Estimates from a network trained on simulations for real and hypothetical materials:

ML-r2SCAN meta-GGA predicts that MgHfSi3O9 (space group P-6c2) has an electron mass (along c) of 0.52 m_e.
ML-r2SCAN meta-GGA gives Li<sub>2</sub>LaF<sub>6</sub> (space group #12) an electron mass (along c) of 12.0 m_e.